Predictions of a model fitted to DFT for possibly hypothetical materials.

According to ML-DFT (r2SCAN), triclinic yttrium mononitride (P-1) (at 300 kelvin) has an isotopically pure lattice thermal conductivity of 14.8 W/(m K).
According to ML-r2SCAN+rVV10, a-Te0.42Al0.3La0.16Se0.12 (remark: a learned potential made the glass) has a Young's modulus of 37.0 GPa.
At the ML-DFT (r2SCAN) level, triclinic Li4Ga6SbAsO16 (P1) shows a shear modulus of 59 GPa.
At the ML-DFT (r2SCAN) level, the (001) surface of ZrIr2Ni (Cmcm) shows a work function of 4.69 eV.
At the ML-DFT (r2SCAN) level, selenium dissolved at low concentration in cubic iridium (Fm-3m) shows a heat of solution from its element of 2.83 eV.
According to ML-DFT (r2SCAN), a crystalline Mo3OsN4/HfO2 gate stack (remark: a learned potential made the glass) has a unrelaxed work of separation of 2.26 J/m².
According to ML-DFT (r2SCAN), SiGe(100) with an Ag3Sn overlayer has an interface energy of 0.74 J/m².
According to ML-r2SCAN+rVV10, triclinic SrMgTe2 (P1) (at 300 kelvin) has an isotopically pure lattice thermal conductivity of 0.86 W/(m K).